* film of CsCl-type TmTl (110) on zinc-blende AlSb (100): ML-r2SCAN+rVV10 (remark: this method failed a lab check) ideal work of separation (W_sep) 1.5 J m-2
* film of hexagonal InN (10-10) on trigonal SiO2 (01-11): ML-r2SCAN+rVV10 (remark: this method failed a lab check) ideal work of separation (W_sep) 1.7 J m-2
* I4/mcm Hf2Ge(112) on P-3m1 CaZn2As2(0001): ML-r2SCAN+rVV10 (remark: this method failed a lab check) ideal work of separation (W_sep) 2.2 J m-2
* film of cubic TmAu (100) on cubic GaAs (110): ML-r2SCAN+rVV10 (remark: this method failed a lab check) ideal work of separation (W_sep) 2.3 J m-2
* film of cubic HfRu (110) on monoclinic Gd3BiO3 (20-1): ML-r2SCAN+rVV10 (remark: this method failed a lab check) ideal work of separation (W_sep) 2.3 J m-2
* film of tetragonal Ba3SiO5 (001) on cubic SnTe (100): ML-r2SCAN+rVV10 (remark: this method failed a lab check) ideal work of separation (W_sep) 0.8 J m-2
* film of cubic VH2 (110) on orthorhombic BeSiN2 (100): ML-r2SCAN+rVV10 (remark: this method failed a lab check) ideal work of separation (W_sep) 2.2 J m-2
* film of fcc Cu (100) on trigonal Sm2O2Se (01-11): ML-r2SCAN+rVV10 (remark: this method failed a lab check) ideal work of separation (W_sep) 1.2 J m-2
* film of fcc Pd (100) on rhombohedral NiS (10-11), lattice match 3: ML-r2SCAN+rVV10 (remark: this method failed a lab check) ideal work of separation (W_sep) 2.5 J m-2
* film of hexagonal MoC (10-10) on cubic Si (110): ML-r2SCAN+rVV10 (remark: this method failed a lab check) ideal work of separation (W_sep) 3.4 J m-2
* P3121 IrGe4(0001) on Fm-3m CoSi2(110): ML-r2SCAN+rVV10 (remark: this method failed a lab check) ideal work of separation (W_sep) 2.7 J m-2
* film of orthorhombic Ba2ZnSb2 (011) on rhombohedral B (01-12), lattice match 4: ML-r2SCAN+rVV10 (remark: this method failed a lab check) ideal work of separation (W_sep) 1.7 J m-2
* film of β-Zr2N2S (0001) on rhombohedral MoS2 (0001): ML-r2SCAN+rVV10 (remark: this method failed a lab check) ideal work of separation (W_sep) 0.4 J m-2
* film of fcc Pt (111) on tetragonal KN3 (112): ML-r2SCAN+rVV10 (remark: this method failed a lab check) ideal work of separation (W_sep) 0.7 J m-2
* film of fluorite CaF2 (110) on tetragonal BaNb7O9 (001): ML-r2SCAN+rVV10 (remark: this method failed a lab check) ideal work of separation (W_sep) 0.9 J m-2
* film of trigonal Ti3O (10-11) on scheelite CaWO4 (001), lattice match 2: ML-r2SCAN+rVV10 (remark: this method failed a lab check) ideal work of separation (W_sep) 2.5 J m-2